This document contains no calculations or measurements, only machine-learned estimates of what each named method would give. Some random noise has been added.

Within the estimated r2SCAN approximation, the segregation energy (negative when the best interface site is more stable than a site inside the semiconductor) for the Ru (hcp)/Si(110) heterointerface hosting a substitutional N atom (remark: an idealized interface) takes the value -3.36 eV.
The predicted segregation energy (minimum dopant energy over interface sites minus its energy within the semiconductor) for the C interstitial at the buried interface of Pt (fcc)-covered Ge(110) (remark: an idealized interface), using estimated r2SCAN, is -2.29 eV.
Estimated HSE06 | germanium containing the Cr interstitial attached to the SbV complex (remark: all defects neutral) | interstitial-to-cluster binding energy | about 2.8 eV
The binding energy (neutral pair relative to its separate neutral parts, positive if bound) for an interstitial Fe atom as a nearest neighbour of vanadium on the Si sublattice in SiGe (F-43m), according to estimated HSE06, is 1.5 eV.
For interstitial Fe in the first coordination shell of one Hf atom in an interstitial position in GaN (remark: all defects neutral), the pairwise binding energy at the estimated HSE06 level of theory is 1.02 eV.
Next is the SbC2V complex in Si (Fd-3m), where estimated HSE06 puts the cluster binding energy (isolated neutral vacancy and dopants minus the neutral cluster) at 3.0 eV.
Checked the estimated r2SCAN energy of segregation (dopant at the optimal interface site minus dopant in the semiconductor) for Ru (hcp) on Si(111) with the Zn_Si substitutional defect at the interface (remark: an idealized interface) and got -1.67 eV.
Q: What is the estimated HSE06 association energy (energy released on pairing, with all species neutral) for the Mo-on-B substitution directly beside Mo occupying one B site in bulk hexagonal BN? A: 1.90 eV.
Our estimated HSE06 estimate of the pairing energy (isolated neutral defects minus neutral pair, positive if bound) for a pair of adjacent defects in crystalline InGaZnO4, with Ga and Zn ordered in rows comprising one Mn atom in place of a host Zn atom and the Cr_i defect is 2.02 eV.
What does estimated HSE06 give for the pair dissociation energy (energy needed to split the neutral pair into isolated neutral defects) of the nearest-neighbour configuration of interstitial Ti and an interstitial Ag atom in GaP (F-43m)? 0.46 eV.
The estimated HSE06 value of the pair binding strength (energy by which the neutral pair lies below its separate neutral constituents) for SiGe, ordered as zinc blende (the real alloy is random) with one Be atom in place of a host Si atom sitting right next to Pd substituting for Si is 0.2 eV.
In the estimated HSE06 description of In occupying one Si site with Bi on the Si sublattice as its nearest neighbour in Si, the binding energy (cost of moving the two defects far apart, all species neutral) is about 1.9 eV.
Estimated HSE06 pair stabilization energy (energy saved by combining two neutral defects into a neutral complex) for a pair of adjacent defects in rock-salt MgO comprising F at a site normally held by O and one Al atom in place of a host Mg atom: 0.61 eV.
The neutral complex binding energy obtained with estimated HSE06 for a single Ag atom replacing Ge and S on the Si sublattice on neighbouring sites in SiGe, ordered as zinc blende (the real alloy is random) is 2.18 eV.
